Machine-learning estimates, not calculations

At the surrogate r2SCAN+rVV10 level, orthorhombic Fe3C(110) with a face-centered cubic Pd(100) overlayer shows a work of separation of 4.11 J/m2.
According to surrogate r2SCAN+rVV10, C2/c Pd5B2(100) on Pmmn Cu3Al(100) has a work of separation of 3.18 J/m2.